# Approximate values from a learned model (not first-principles results)

At the ML-r2SCAN+rVV10 level, BaB$_2$S$_4$ [No. 97] (remark: without LO-TO splitting) shows a highest optical phonon frequency at Γ of 808 cm^-1.